# Output of a DFT surrogate for known or invented materials

We ran ML-r2SCAN+rVV10 on amorphous hafnium lanthanum oxynitride (La/(Hf+La) = 0.1, N/(N+O) = 0.15) (remark: a learned potential made the glass) and found that its density is 9.31 g/cm³.
When a-Nb₀.₇₅Ta₀.₂₅O₂.₅ is calculated with ML-r2SCAN+rVV10 (remark: a learned potential made the glass), the density is 4.88 g/cm³.
We ran ML-r2SCAN+rVV10 on a-As₀.₀₈Sb₀.₆₁S₀.₃₁ (remark: a learned potential made the glass) and found that its density is 5.15 g/cm³.
When a-Al₀.₆₈Ti₀.₁₉Hf₀.₁₃O₁.₆₆ is calculated with ML-r2SCAN+rVV10 (remark: a learned potential made the glass), the density is 4.41 g/cm³.
When a-B₀.₁₄P₀.₈₆ is calculated with ML-r2SCAN (remark: a learned potential made the glass), the density is 3.20 g/cm³.
We ran ML-r2SCAN+rVV10 on amorphous germanium calcium oxynitride (Ca/(Ge+Ca) = 0.4, N/(N+O) = 0.5) (remark: a learned potential made the glass) and found that its density is 4.09 g/cm³.
When a-Sr₀.₈₁Ba₀.₁₆Hf₀.₀₃O₁.₀₃ is calculated with ML-r2SCAN+rVV10 (remark: a learned potential made the glass), the density is 4.73 g/cm³.
When a-Ta₀.₄₈Mg₀.₄₅Nb₀.₀₇O₁.₈₂₅ is calculated with ML-r2SCAN+rVV10 (remark: a learned potential made the glass), the density is 6.30 g/cm³.